Estimated by a model fitted to DFT

m-HfO₂, Va_O–B_Hf center by estimated hybrid DFT (HSE06) (remark: shallow levels aren't counted) => transition level above valence band (+2/+1) 0.63 eV
wurtzite AlN [P6₃mc, no. 186], Cᵢ–Sr_Al center by ML-estimated hybrid DFT (HSE06) (remark: shallow levels aren't counted) => transition level above valence band (-2/-3) 4.5 eV